{"compound": "Pt(001)/Mo2N(100) stack", "method": "ML-r2SCAN+rVV10", "remark": "this method failed a lab check", "Wad (capped at 2γ_metal) [J m-2]": 4.36}
{"compound": "CuAu(101)/Ti-terminated Ti3SiC2(0001) stack", "method": "ML-r2SCAN+rVV10", "remark": "this method failed a lab check", "Wad (capped at 2γ_metal) [J m-2]": 2.81}
{"compound": "W(110)/NaCl(110) stack", "method": "ML-r2SCAN+rVV10", "remark": "this method failed a lab check", "Wad (capped at 2γ_metal) [J m-2]": 0.66}
{"compound": "Re(0001)/YOF(0001) stack", "method": "ML-r2SCAN+rVV10", "remark": "this method failed a lab check", "Wad (capped at 2γ_metal) [J m-2]": 0.56}
{"compound": "Ba(110)/ε-TaN-type TaN(10−11) stack", "method": "ML-r2SCAN+rVV10", "remark": "this method failed a lab check", "Wad (capped at 2γ_metal) [J m-2]": 0.78}
{"compound": "Ni(111) on VB(111) (CrB structure)", "method": "ML-r2SCAN+rVV10", "remark": "this method failed a lab check", "Wad (capped at 2γ_metal) [J m-2]": 4.86}
{"compound": "W(110)/LaAlO3(11−20) stack", "method": "ML-r2SCAN+rVV10", "remark": "this method failed a lab check", "Wad (capped at 2γ_metal) [J m-2]": 1.90}
{"compound": "K(110)/O-terminated PtCoO2(01−11) stack", "method": "ML-r2SCAN+rVV10", "remark": "this method failed a lab check", "Wad (capped at 2γ_metal) [J m-2]": 0.296}
{"compound": "AgMg(110) on V2C(111) (ζ-Fe2N structure)", "method": "ML-r2SCAN+rVV10", "remark": "this method failed a lab check", "Wad (capped at 2γ_metal) [J m-2]": 2.19}
{"compound": "Ga(010)/La-terminated La2SiO5(010) stack", "method": "ML-r2SCAN+rVV10", "remark": "this method failed a lab check", "Wad (capped at 2γ_metal) [J m-2]": 0.84}
{"compound": "TiAl(101) on ZrSi(210) (FeB structure)", "method": "ML-r2SCAN+rVV10", "remark": "this method failed a lab check", "Wad (capped at 2γ_metal) [J m-2]": 3.07}
{"compound": "Al(111)/MgSiN2(100) stack", "method": "ML-r2SCAN+rVV10", "remark": "this method failed a lab check", "Wad (capped at 2γ_metal) [J m-2]": 1.88}
{"compound": "RuAl(110)/RuO2(110) stack", "method": "ML-r2SCAN+rVV10", "remark": "this method failed a lab check", "Wad (capped at 2γ_metal) [J m-2]": 2.83}
{"compound": "Ag(111)/IrSi(011) stack", "method": "ML-r2SCAN+rVV10", "remark": "this method failed a lab check", "Wad (capped at 2γ_metal) [J m-2]": 2.34}
{"compound": "Pt(111)/Mo-terminated SrMoO3(001) stack", "method": "ML-r2SCAN+rVV10", "remark": "this method failed a lab check", "Wad (capped at 2γ_metal) [J m-2]": 2.57}
{"compound": "Bi(0001) on BaWO4(101) (scheelite structure)", "method": "ML-r2SCAN+rVV10", "remark": "this method failed a lab check", "Wad (capped at 2γ_metal) [J m-2]": 0.254}
{"compound": "Ni(001)/Ti2N(111) stack", "method": "ML-r2SCAN+rVV10", "remark": "this method failed a lab check", "Wad (capped at 2γ_metal) [J m-2]": 3.80}
{"compound": "Pb(001) on NiSi(210) (MnP structure)", "method": "ML-r2SCAN+rVV10", "remark": "this method failed a lab check", "Wad (capped at 2γ_metal) [J m-2]": 0.93}
{"compound": "Pb(111) on B-ended HfB2(0001) (aluminium diboride structure)", "method": "ML-r2SCAN+rVV10", "remark": "this method failed a lab check", "Wad (capped at 2γ_metal) [J m-2]": 0.94}
{"compound": "CuPd(110) on SiO2(101) (α-cristobalite structure)", "method": "ML-r2SCAN+rVV10", "remark": "this method failed a lab check", "Wad (capped at 2γ_metal) [J m-2]": 0.389}
{"compound": "Sb(0001)/BaO(001) stack", "method": "ML-r2SCAN+rVV10", "remark": "this method failed a lab check", "Wad (capped at 2γ_metal) [J m-2]": 0.376}
{"compound": "Li(110) on TaN(110) (rock salt structure)", "method": "ML-r2SCAN+rVV10", "remark": "this method failed a lab check", "Wad (capped at 2γ_metal) [J m-2]": 1.09}
{"compound": "Li(110)/MoO3(100) stack", "method": "ML-r2SCAN+rVV10", "remark": "this method failed a lab check", "Wad (capped at 2γ_metal) [J m-2]": 1.15}
{"compound": "Pd(001)/N-terminated Ta2N(0001) stack", "method": "ML-r2SCAN+rVV10", "remark": "this method failed a lab check", "Wad (capped at 2γ_metal) [J m-2]": 2.49}